Estimates from a network trained on simulations for real and hypothetical materials:

Ta–Si–Y–O glass (17.9 at.% Ta, 7.5 at.% Si, 6 at.% Y and 68.7 at.% O) was studied in ML-r2SCAN+rVV10 (remark: a learned potential made the glass), where its ΔE_form equals -3.2 eV/atom.
Mg_B in Ba2Ca(BO3)2 (C2/m, no. 12) was studied in ML-HSE (remark: further charges may be stable), where its trap level Et − Ev (+/0) equals 0.7 eV.